Surrogate-model predictions

ZnFe₂O₄ (100) on a KAuO₂ (010) substrate
functional: ML-predicted r²SCAN+rVV10
W_sep: 0.82 J m-2

RuAl (110) coating on Pd₂Si (10−11)
functional: ML-predicted r²SCAN+rVV10
remark: this method has passed no lab check, and failed one on pairs that react
W_sep: 3.39 J m-2

Ti (10-10) on a LaZn₅ (10-10) substrate
functional: ML-predicted r²SCAN+rVV10
W_sep: 3.36 J m-2

P6/mmm ZrB2(10-11) on I4/mmm Ba2HfS4(001)
functional: ML-predicted r²SCAN+rVV10
remark: this method failed a lab check: work of separation
W_sep: 1.24 J m-2

V (110) on a HfRu (110) substrate
functional: ML-predicted r²SCAN+rVV10
W_sep: 4.66 J m-2

Immm K2PtS2(001) on P63/mmc CaIn2P2(0001)
functional: ML-predicted r²SCAN+rVV10
W_sep: 0.46 J m-2

Ta₂Si (211) on a GdTaO₄ (010) substrate
functional: ML-predicted r²SCAN+rVV10
remark: this method failed a lab check: work of separation
W_sep: 1.45 J m-2

ZrB₁₂ (100) on a NaMgF₃ (010) substrate
functional: ML-predicted r²SCAN+rVV10
remark: this method failed a lab check: work of separation
W_sep: 1.04 J m-2

Fm-3m Li2S(110) on I4/mcm AgAuF4(110)
functional: ML-predicted r²SCAN+rVV10
W_sep: 0.91 J m-2

P-3m1 BaMg2P2(10-11) on I-43d Sc4C3(110)
functional: ML-predicted r²SCAN+rVV10
W_sep: 1.44 J m-2

P63/mmc Tl(10-11) on Pm-3n Mo3Si(110)
functional: ML-predicted r²SCAN+rVV10
W_sep: 2.28 J m-2

Ta₄AlC₃ (0001) on a Sr (10-11) substrate
functional: ML-predicted r²SCAN+rVV10
W_sep: 2.01 J m-2

HfRu (100) on a MgGeAs₂ (110) substrate
functional: ML-predicted r²SCAN+rVV10
remark: this method failed a lab check: work of separation
W_sep: 3.06 J m-2

Si (100) on a CaGa₄O₇ (110) substrate
functional: ML-predicted r²SCAN+rVV10
W_sep: 2.47 J m-2

SrMg (100) on an Ac (100) substrate
functional: ML-predicted r²SCAN+rVV10
W_sep: 1.72 J m-2

FePt (101) on a Tl (10-10) substrate
functional: ML-predicted r²SCAN+rVV10
W_sep: 2.03 J m-2